Properties predicted by machine learning for real and hypothetical materials (not first-principles results):

LaRb2ScSe4 (P2_13, No. 198), Rb vacancy (V_{Rb}) by ML-DD-RSH-CAM (remark: further charges may be stable) => (0/-1) acceptor level above the valence band 0.6 eV
CaHfS3 (R-3, No. 148) by ML-DFT (r2SCAN) => ion-clamped dielectric constant 5.9